Estimates, from a fitted model

# ML-estimated longitudinal sound velocity [km/s]; ML-estimated volume per atom [Å³]; ML-estimated Debye temperature Θ_D [K]; ML-estimated highest phonon frequency [cm^-1]
GdBC6: 7.0 11.35 458 2015
CaLa$_{4}$SSe$_{6}$: 4.24 26.1 245 258
BaCoLaSe$_{3}$: 3.69 27.2 214 230
ClF: 2.61 20.0 167 644
BaFeNiP$_{2}$: 4.96 18.61 352 360
Li$_{0.95}$Cu$_{0.05}$Cl: 5.1 17.01 402 247
Ti2NaS: 6.0 17.71 407 385
FeNi$_{5}$: 5.9 11.08 452 298
Cu0.9Ag0.1: 4.62 12.35 319 251
FeLaZr: 3.51 23.4 199 217
ScCr2: 5.9 15.52 419 336
MnNi$_{0.25}$Cu$_{0.75}$Te: 3.80 20.1 215 225
Cd$_{2}$GeP$_{4}$Sn [I$\bar{4}$, No. 82]: 4.88 23.6 311 375
TiRu$_{0.665}$Mn$_{0.075}$Co$_{0.425}$Sb: 5.3 17.71 324 285
AgInSe$_{3}$Zn: 3.73 25.7 197 237
CSi$_{4}$: 9.8 15.41 754 739